Machine-learning estimates, not calculations

Compound & Symmetry & Case & Theory & Remark & Result \\
\hline
alpha-quartz SiO2 & P3221 & Be on Si's site next to Ge on Si's site & ML-HSE06 & - & association energy ((Be$_\text{Si}$–Ge$_\text{Si}$) (q = -1) from Be$_\text{Si}$ (q = -1) + Ge$_\text{Si}$ (q = 0), energy cost of separating the pair) 0.15 eV \\
monoclinic HfO$_2$ & P2$_1$/c & F–Fe defect pair (F$_\text{i}$–Fe$_\text{i}$) & ML-estimated HSE06 & - & association energy ((F$_\text{i}$–Fe$_\text{i}$) (q = -3) from F$_\text{i}$ (q = -1) + Fe$_\text{i}$ (q = -2), energy cost of separating the pair) 0.09 eV \\
wurtzite AlN & - & Ag–Y defect pair (Ag$_\text{Al}$–Y$_\text{Al}$) & ML-HSE06 & - & association energy ((Ag$_\text{Al}$–Y$_\text{Al}$) (q = 0) from Ag$_\text{Al}$ (q = 0) + Y$_\text{Al}$ (q = 0), energy cost of separating the pair) 0.21 eV \\
monoclinic ZrO$_2$ & P2$_1$/c & Ba–N defect pair (Ba$_\text{Zr}$–N$_\text{i}$) & surrogate HSE06 & shallow levels aren't counted & (4-/3-) charge transition level above the VBM 4.18 eV \\
hexagonal La2O3 & P-3m1 & C on La's site next to Y on La's site & ML-HSE06 & shallow levels aren't counted & (5-/3-) charge transition level above the VBM 4.37 eV \\
h-BN & P63/mmc & Hf on B's site next to interstitial Co & ML-HSE06 & shallow levels aren't counted & (-/0) charge transition level above the VBM 5.2 eV \\
cubic In$_2$O$_3$ & - & C–Sn defect pair (C$_\text{In}$–Sn$_\text{In}$) & estimated HSE06 & - & association energy (n-type limit, E$_F$ = E$_c$, energy cost of separating the pair) 0.16 eV \\
C & Fd-3m & Be on C's site next to Nb on C's site & ML-HSE06 & - & association energy ((Be$_\text{C}$–Nb$_\text{C}$) (q = 0) from Be$_\text{C}$ (q = -1) + Nb$_\text{C}$ (q = +1), energy cost of separating the pair) 3.44 eV \\
wurtzite GaN & P63mc & As on N's site next to interstitial O & ML-predicted HSE06 & shallow levels aren't counted & (0/+) charge transition level above the VBM 0.98 eV \\
zinc-blende GaAs & - & Na–Zn defect pair (Na$_\text{Ga}$–Zn$_\text{Ga}$) & surrogate HSE06 & shallow levels aren't counted & (3-/2-) charge transition level above the VBM 0.75 eV \\
rhombohedral TaLiO$_3$ & R3c & Re diffusing interstitially, rhombohedral, 3+ charge state & estimated r2SCAN & - & migration barrier 2.2 eV \\
zinc-blende SiGe & F-43m & vanadium (V, which isn't a vacancy) on Si's site next to interstitial vanadium (V, which isn't a vacancy), an ordered alloy & ML-HSE06 & shallow levels aren't counted & (0/+) charge transition level above the VBM 0.47 eV \\